Surrogate-model predictions

Y2O3 in Ia-3, B migration by the interstitial mechanism, bixbyite, charge +1; ML-estimated DFT (r2SCAN); migration barrier 1.51 eV
C in Fd-3m, Ga migration by the interstitial mechanism, diamond-cubic, charge +3; ML-DFT (r2SCAN); migration barrier 2.5 eV
ZnTe in F-43m, C migration by the vacancy mechanism, zinc-blende, on Te's site, paired with a vacancy of Te, charge 0; ML-estimated DFT (r2SCAN); migration barrier 1.86 eV
Sc2O3 (scandium oxide) in No. 206, interstitial Ag (Ag_i) diffusion, bixbyite, neutral; ML-predicted DFT (r2SCAN); migration barrier 1.15 eV
CdTe (cadmium telluride), interstitial Ta (Ta_i) diffusion, neutral; ML-predicted hybrid DFT (HSE06); migration barrier 1.15 eV
La2O3 (lanthanum oxide) in No. 164, interstitial Pd (Pd_i) diffusion, hexagonal, +1 charge state; ML-predicted hybrid DFT (HSE06); migration barrier 0.79 eV
GaAs (gallium arsenide), interstitial Hf (Hf_i) diffusion, +1 charge state; ML-predicted hybrid DFT (HSE06); migration barrier 1.95 eV
ZnO (zinc oxide), vacancy-mediated Ti diffusion on the Zn sublattice, neutral; estimated DFT (r2SCAN); migration barrier 1.45 eV
SnO (tin monoxide) in No. 129, interstitial Hf (Hf_i) diffusion, tetragonal, +1 charge state; ML-estimated DFT (r2SCAN); migration barrier 1.33 eV
Si (silicon), interstitial Hf (Hf_i) diffusion, +2 charge state; ML-hybrid DFT (HSE06); migration barrier 2.01 eV
HfSiO4 in I41/amd, Al migration by the interstitial mechanism, zircon-type, charge -1; ML-predicted DFT (r2SCAN); migration barrier 1.1 eV
Ga2O3 (gallium oxide) in No. 12, interstitial P (P_i) diffusion, β-phase, +1 charge state; ML-estimated hybrid DFT (HSE06); migration barrier 0.85 eV
CaF2 (calcium fluoride) in No. 225, interstitial Ge (Ge_i) diffusion, fluorite-type, +4 charge state; ML-predicted DFT (r2SCAN); migration barrier 2.39 eV
WSe2 in P63/mmc, Ga migration by the interstitial mechanism, bulk 2H, charge -1; ML-DFT (r2SCAN); migration barrier 1.32 eV
GeO2 in P3121, P migration by the interstitial mechanism, α-quartz, charge +3; ML-DFT (r2SCAN); migration barrier 1.52 eV
GaSb in F-43m, Hf migration by the interstitial mechanism, zinc-blende, charge +4; surrogate DFT (r2SCAN); migration barrier 1.82 eV
HfO2 (hafnium oxide) in No. 14, interstitial In (In_i) diffusion, monoclinic, +1 charge state; estimated DFT (r2SCAN); migration barrier 2.18 eV
Cu (copper), vacancy-mediated vanadium diffusion on the Cu sublattice; estimated DFT (r2SCAN); migration barrier 0.74 eV
Al2O3 in R-3c, As migration by the vacancy mechanism, corundum, on Al's site, paired with a vacancy of Al, charge -1; surrogate hybrid DFT (HSE06); migration barrier 2.55 eV
Ge (germanium), vacancy-mediated Ti diffusion on the Ge sublattice, -1 charge state; surrogate hybrid DFT (HSE06); migration barrier 1.29 eV
TaC (tantalum carbide) in No. 225, vacancy-mediated I diffusion on the Ta sublattice, rock-salt; estimated DFT (r2SCAN); migration barrier 5.01 eV
GaP (gallium phosphide), interstitial Ge (Ge_i) diffusion, neutral; surrogate hybrid DFT (HSE06); migration barrier 0.84 eV
YOF (yttrium oxyfluoride) in No. 166, interstitial Na (Na_i) diffusion, rhombohedral, +1 charge state; estimated DFT (r2SCAN); migration barrier 1.91 eV
ordered In0.5Ga0.5As in No. 115, interstitial Si (Si_i) diffusion, ordered zinc-blende, +4 charge state; estimated DFT (r2SCAN); migration barrier 1.44 eV